# Output of a DFT surrogate for materials that may not exist (not calculations)

ML-r2SCAN meta-GGA run on tetragonal intermetallic La5PdAu4 [P4/mmm, tetragonal] finished: plasma energy ħω_p = 4.9 eV
ML-r2SCAN meta-GGA run on tetragonal GeSnS3 [I-4, tetragonal], (120)-oriented surface finished: surface energy γ = 0.2 J m⁻²
ML-r²SCAN with HSE06 band edges run on BaAl2(P2O7)2 [P-1], Ca on O's site (remark: further charges may be stable) finished: acceptor ionization energy (0/−) = 5.9 eV
ML-r²SCAN+rVV10 run on Pb(111) on PtCoO2(11−20) (delafossite structure) (remark: this method failed a lab check) finished: ideal work of separation = 1.5 J m⁻²
ML-r2SCAN meta-GGA run on cubic intermetallic Cu3In [Pm-3m, cubic] finished: bulk modulus = 127 GPa
ML-r²SCAN with HSE06 band edges run on CdTe(001) with a PdGa overlayer (remark: this method failed a lab check) finished: Schottky barrier to the conduction band = 0.4 eV
ML-r²SCAN+rVV10 run on amorphous Ga17Ge11Se57Te15 (remark: a learned potential made the glass) finished: energy of formation ΔEf = -0.3 eV atom⁻¹
ML-r²SCAN+rVV10 with HSE06 band edges run on Zn(10-10)/SnS monolayer junction (remark: this method failed a lab check) finished: Schottky barrier to the conduction band = 0.9 eV
ML-r2SCAN meta-GGA run on rhombohedral Sr4Ca2Ni4AgSn [R-3m, rhombohedral] finished: bulk modulus = 35 GPa
ML-r2SCAN meta-GGA run on hexagonal GeAu2PtO6 [P6_3/mmc, hexagonal] (remark: without LO-TO splitting) finished: highest Γ-point phonon frequency = 722 cm⁻¹
ML-r2SCAN meta-GGA run on tetragonal Cu3BiS4 (copper bismuth sulfide) [I-42m, tetragonal], Cu–Bi antisite pair, charge: 0 finished: energy required to interchange two atoms on nearby lattice sites = 0.9 eV
ML-r²SCAN+rVV10 run on amorphous Sn43Zn32Si18Al7 oxide (remark: a learned potential made the glass) finished: volumetric mass density = 5.3 g cm⁻³
ML-r2SCAN meta-GGA run on orthorhombic Cu6MnS8 (copper manganese sulfide) [Immm, orthorhombic], (010)-oriented surface finished: surface energy γ = 0.4 J m⁻²
ML-r²SCAN+rVV10 with HSE06 band edges run on Sb(0001) on Li2CO3(001) (zabuyelite structure) finished: Schottky barrier to the conduction band = 4.1 eV
ML-r²SCAN+U run on monoclinic Fe(BBr4)2 [C2/c, monoclinic], at 300 K finished: kL (no isotope scattering) = 0.5 W m-1 K-1
ML-r2SCAN meta-GGA run on BaHfSb2 [R-3m] finished: predicted E_gap = 0.0 eV